| Crystal | Symmetry | Case | Functional | Remark | Result |
|---|---|---|---|---|---|
| amorphous 87GeO2-13ZrO2 (mol%) | - | - | ML-r²SCAN+rVV10 | a learned potential made the glass | density 3.84 g/cm³ |
| interface between largely disordered LaNb and hafnium oxide | - | - | ML-DFT-r2SCAN | a learned potential made the glass; this method failed a lab check | effective work function 3.34 eV |
| GaP0.0625As0.9375/Al0.25Ga0.75As0.375P0.625 heterojunction on GaAs(001) | - | - | ML-HSE06 with spin–orbit coupling | this method failed a lab check | hole barrier from the first layer into the second 0.30 eV |
| GaN | No. 186 | substitutional P on the N site | an ML model of the study of a defect (r²SCAN, against HSE06's band edges) | further charges may be stable | defect's formation energy in mid-gap, under the growth that favours it 2.52 eV |